crystal	space group	functional	minimum principal-axis bare plasma energy ħω_p,min [eV]
Ca3Ce3Al3Ga3Ni2	P4/mmm, No. 123	ML-r2SCAN meta-GGA	1.51
Zn3Ce2NbN6	C2/m	ML-r2SCAN meta-GGA	0.55
Hf2TaZn	P4/mmm, No. 123	ML-r2SCAN meta-GGA	3.47
DyWC2	Pnma, No. 62	ML-r2SCAN meta-GGA	2.73
SrLa2Mg3	P4/mmm	ML-r2SCAN meta-GGA	2.31
Ca3Pd8Cu	R3m, No. 160	ML-r2SCAN meta-GGA	3.33
MgPt6Al8	R-3, No. 148	ML-r2SCAN meta-GGA	4.54
DyTh3Pd12	P4/mmm, No. 123	ML-r2SCAN meta-GGA	3.17
Ca2Mg3Cu2Ga	Cm, No. 8	ML-r2SCAN meta-GGA	3.41
ErCo4B	P6/mmm	ML-r2SCAN meta-GGA	3.02
LiRh5In4	C2/m, No. 12	ML-r2SCAN meta-GGA	3.84
Rh2S5Ti	Pbam, No. 55	ML-r2SCAN meta-GGA	0.70
ZrPd2Pt6	C2, No. 5	ML-r2SCAN meta-GGA	3.13
TaRh4Zn5	P4/mmm	ML-r2SCAN meta-GGA	3.85
CaMg3Mn3	Pbcn	ML-r2SCAN meta-GGA	2.00
YNiGa2Al2	Cmcm	ML-r2SCAN meta-GGA	3.09
YIr2Ga3	Cmcm	ML-r2SCAN meta-GGA	3.90
IrPtSe2S2	P-3m1	ML-r2SCAN+rVV10	2.24
Y2Zn5Pd	Cmcm, No. 63	ML-r2SCAN meta-GGA	2.79
Mg6Pt2Au	P-3m1, No. 164	ML-r2SCAN meta-GGA	5.90
Yb4MnO	Cmcm	ML-r2SCAN meta-GGA	1.17
La4FeIr	P3, No. 143	ML-r2SCAN meta-GGA	1.65
CrCoAs	P-62m	ML-r2SCAN meta-GGA	1.75
Sc2Mn12Si7	P-3, No. 147	ML-r2SCAN meta-GGA	1.51